Surrogate-model predictions

formula & functional & remark & work of interfacial separation [J m-2] \\
\hline
TiSe (101̄0) [P6₃/mmc] on a PbTe (111) [Fm3̄m] substrate & surrogate r²SCAN+rVV10 & this method failed a lab check: work of separation & 0.3 \\